Estimated by a model fitted to DFT

Within estimated r2SCAN+rVV10, V₂AlC(0001) (P6₃/mmc) grown on AlF₃(0001) (R-3c) (remark: this method failed a lab check: work of separation) is found to have a work of separation (WoS) of 1.9 J/m2.
Cu(111) (Fm-3m) grown on YB₆(111) (Pm-3m) was studied in estimated r2SCAN+rVV10, where its work of separation (WoS) equals 2.3 J/m2.